Surrogate-model predictions

Pm-3m LuMg (110) grown on Fd-3m YRh2 (110); surrogate r2SCAN+rVV10; W_sep 3.6 J/m²
I4_1md TaAs (101) grown on Fd-3m Ti2C (110); surrogate r2SCAN+rVV10; W_sep 3.5 J/m²
Fm-3m Co2MnSn (100) grown on Amm2 KNbO3 (010); surrogate r2SCAN+rVV10 (remark: this method failed a lab check: work of separation); W_sep 1.7 J/m²
Pmmn Cu3Al (100) grown on Pm-3m BaNbO3 (111); surrogate r2SCAN+rVV10; W_sep 2.6 J/m²
Pmmn TaNi3 (010) grown on Pnnm CaCl2 (010); surrogate r2SCAN+rVV10 (remark: this method failed a lab check: work of separation); W_sep 1 J/m²
Pm-3m LaB6 (111) grown on Pnma SrCaSi (100); surrogate r2SCAN+rVV10 (remark: this method failed a lab check: work of separation); W_sep 1 J/m²
P4/nmm AcOBr (001) grown on Pm-3m SrZrO3 (100); surrogate r2SCAN+rVV10; W_sep 0.4 J/m²
Fm-3m CsF (110) grown on P6_3mc AlN (10-10); surrogate r2SCAN+rVV10; W_sep 1.1 J/m²
P4/mmm TiAlN2(110) [rock salt (100)] on I4/mmm Pt2Si(100); surrogate r2SCAN+rVV10; W_sep 2 J/m²
W (110)/Ru-terminated RuSi (111) interface; surrogate r2SCAN+rVV10 (remark: this method has passed no lab check, and failed one on pairs that react); W_sep 4.6 J/m²
Fm-3m LaTe (100) grown on Cmcm HfSi2 (010); surrogate r2SCAN+rVV10; W_sep 1.9 J/m²
I4/mcm Mo5Si3 (100) grown on I4/mcm Ta2Si (101); surrogate r2SCAN+rVV10; W_sep 4.5 J/m²